Approximate values: calculated results with some random noise added.

This section concerns N substituting for Ge or Si at the Si/Si0.75Ge0.25(001) interface (1.66 x 10^14 cm^-2) (remark: another sort of site lies lower; the alloy is an ordered stand-in; a nearly equal site gives another shift), whose E_seg (from bulk Si) in approximate r²SCAN is about -0.13 eV.
If approximate r²SCAN is used for interfacial As-site P in the AlAs/GaAs(001) heterostructure (0.78 x 10^14 cm^-2), the resulting segregation energy from bulk AlAs is about -0.03 eV.
The approximate r²SCAN data give the segregation energy from bulk Si0.75Ge0.25 for zinc substituted for germanium or silicon at the interface of Si0.75Ge0.25 grown on Si(110) (0.6 x 10^14 cm^-2) (remark: the alloy is an ordered stand-in) as about 0.07 eV.
The segregation energy from bulk Si0.75Ge0.25 for interstitial sodium at the interface of silicon grown on (001)-oriented Si0.75Ge0.25 (0.83 x 10^14 cm^-2) (remark: the alloy is an ordered stand-in), according to approximate r²SCAN, is about 0.03 eV.
Within approximate r²SCAN, the segregation energy from bulk In0.25Ga0.75N for interfacial N-site S in the In0.25Ga0.75N/GaN(0001) heterostructure (2.85 x 10^14 cm^-2) comes to about -0.1 eV.
The approximate r²SCAN value of the segregation energy from bulk Si0.5Ge0.5 for Cu_i at the Si0.5Ge0.5/Ge(001) heterointerface (1.55 x 10^14 cm^-2) (remark: another sort of site lies lower; the alloy is an ordered stand-in) is 0.04 eV.
For reference, the approximate r²SCAN segregation energy from bulk GaAs for Be incorporated on Ga or In sites at the In0.25Ga0.75As/GaAs(001) heterojunction interface (1.56 x 10^14 cm^-2) is about -0.1 eV.
For the E_seg (from bulk Si) of Zn in place of Si at the interface of GaP on Si(001) (1.69×10¹⁴ per cm²), approximate r²SCAN yields about -0.81 eV.
Here the E_seg (from bulk Si) for Cl_i at the Si0.5Ge0.5/Si(110) heterointerface (0.6 x 10^14 cm^-2) (remark: the alloy is an ordered stand-in) is given by approximate r²SCAN as about -0.2 eV.
Property: E_seg (from bulk Si); system: Zn_Si at the GaP/Si(001) heterointerface (0.84 x 10^14 cm^-2); approximate r²SCAN value: -1.37 eV.
Applied to Bi in place of Ge at the interface of GaAs on Ge(001) (1.55×10¹⁴ per cm²), approximate HSE06 gives the E_seg (from bulk Ge) as about -0.1 eV.
Going by approximate HSE06, the segregation energy from bulk Al0.5Ga0.5As for Fe in place of Al or Ga at the interface of Al0.5Ga0.5As on GaAs(001) (1.56×10¹⁴ per cm²) should be 0.0 eV.
The table lists the approximate r²SCAN E_seg (from bulk Si) for Cl_i at the GaP/Si(001) heterointerface (1.69 x 10^14 cm^-2) as -0.08 eV.
